# Surrogate-model predictions for known or invented materials

[ML-r2SCAN + SOC] sodalite-type Na4Ga3Ge3O12Cl: conduction spin splitting = 0 meV
[ML-r2SCAN + SOC] Li2ThP2 [P-3m1]: conduction spin splitting = 0 meV
[ML-r2SCAN + SOC] C12H16Cd5F2N28O2 [P-1]: conduction spin splitting = 0 meV
[ML-r2SCAN + SOC] BiPTeSe3 [P-1]: conduction spin splitting = 0 meV
[ML-r2SCAN + SOC] C10H8Br2As2Rh [C2/c]: conduction spin splitting = 0 meV
[ML-r2SCAN + SOC] K3AsO3 [P2_13]: conduction spin splitting = 1 meV
[ML-r2SCAN + SOC] AgMoSe3 [P2_1/c]: conduction spin splitting = 0 meV
[ML-r2SCAN + SOC] RaZn(CO3)Cl2 [P6_3/m]: conduction spin splitting = 0 meV
[ML-r2SCAN + SOC] ZnScLi2O8 [C2/c]: conduction spin splitting = 0 meV
[ML-r2SCAN + SOC] C8H4Cu3IN8 [C2/m]: conduction spin splitting = 0 meV
[ML-r2SCAN + SOC] Mg2NbN3 [Cmce]: conduction spin splitting = 0 meV
[ML-r2SCAN + SOC] Cs3InTe3 [C2/m]: conduction spin splitting = 0 meV
[ML-r2SCAN + SOC] NaNiS3 [Pmn21]: conduction spin splitting = 0 meV
[ML-r2SCAN + SOC] Zr3O3N2 [Cmcm]: conduction spin splitting = 0 meV
[ML-r2SCAN + SOC] P3BrCl14 [I4/m]: conduction spin splitting = 0 meV
[ML-r2SCAN + SOC] LaAgO3 [Pnma]: conduction spin splitting = 0 meV
[ML-r2SCAN + SOC] SrB2C2 [I4/mcm]: conduction spin splitting = 0 meV
[ML-r2SCAN + SOC] Al3Ga2WN7 [Cmc21]: conduction spin splitting = 6 meV
[ML-r2SCAN + SOC] SnNSe [P21/c]: conduction spin splitting = 0 meV
[ML-r2SCAN + SOC] SiH13C7O6 [P2_1/c]: conduction spin splitting = 0 meV
[ML-r2SCAN + SOC] CsKSe [Pnma]: conduction spin splitting = 0 meV
[ML-r2SCAN + SOC] NaMgPO4 [P2_1/c]: conduction spin splitting = 0 meV
[ML-r2SCAN + SOC] BaPbHgO2Br2 [Cm]: conduction spin splitting = 131 meV
[ML-r2SCAN + SOC] RhPS [P2_13]: conduction spin splitting = 13 meV